Estimates, from a fitted model

# ML-estimated electronic permittivity; ML-estimated Debye temperature [K]; ML-estimated band gap [eV]
Al0.12In0.5Ga0.38Sb0.4P0.6: 11.1, 291, 1.1
Yb0.19Y0.81F3: 2.28, 412, 5.8
WMnO5: 5.8, 412, 1.8
SrMg3TiN4: 5.3, 555, 2.7
Li2MnCl6: 3.98, 245, 1.9
CrCd2GaPN5: 6.0, 446, 2.1
GdCoC3O9: 3.19, 445, 4.1
CoBr: 4.90, 168, 2.2
Sr2Mg2Fe12Se22: 10.5, 221, 0.38
CsCdI3 [No. 62]: 3.87, 107, 3.2
AuSeF: 7.0, 155, 1.7
Rb3Na2Cd8As7: 10.3, 200, 0.53
Be0.95Mg0.05Se: 5.5, 432, 4.0
K0.9Cs0.1Cl: 2.20, 213, 8.3
Ag2ZnGeS4: 5.9, 254, 2.5
CrSiSe: 13.3, 383, 0.64
Mg0.056Hf0.056Al0.817In0.071N: 4.42, 740, 4.7
MnCr2Te4 [Fd-3m]: 12.5, 195, 0.51
CuCr1.52Ti0.48S4: 11.4, 351, 0.57
Al0.3In0.7N: 5.6, 478, 2.0
Sr2CdBr6: 3.31, 162, 4.7
Li3Mg2NbO6: 3.60, 625, 4.4
Tb2Ti2Ge2S11: 8.1, 308, 1.3
KCuS2: 5.2, 240, 1.5